Estimated by a model fitted to DFT

Q: What does surrogate r2SCAN+rVV10 give for Pnma Ca2Si(001) on P4mm PbTiO3(100)?
A: The work of separation is 2.05 J/m².